Task: estimate the ML-r2SCAN+rVV10 with HSE06 band edges result for Fm-3m K2O(111) on Pmn21 Ag3PS4(010).
Answer: valence band offset (film relative to the substrate) 1.57 eV